# A fitted model's guesses (not simulated directly)

formula  symmetry  theory  cohesion energy calculated with SO coupling [eV atom⁻¹]
ordered WGa<sub>0.5</sub>Al<sub>0.5</sub>  Cmcm  ML-DFT-r2SCAN  5.34
Ga7PtAg4  P-1  ML-DFT-r2SCAN  3.06
Ac<sub>2</sub>Nb<sub>3</sub>N<sub>3</sub>O<sub>18</sub>  C2/m  ML-r2SCAN+rVV10  5.72
Ba3Y2Te9F6  I4/mcm  ML-r2SCAN+rVV10  4.54